Machine-learning estimates, not calculations

According to estimated hybrid DFT (HSE06), Mo on Hf's site next to Se on O's site in HfO2 in Pca21 has an association energy for Mo_Hf^{-2} + Se_O^{0} -> (Mo_Hf-Se_O)^{-2} (isolated defects minus complex) of 1.09 eV.
According to ML-predicted hybrid DFT (HSE06), the Be_i–Na_i pair in β-silicon carbide has an association energy for Fermi level at the conduction band minimum (isolated defects minus complex) of 0.39 eV.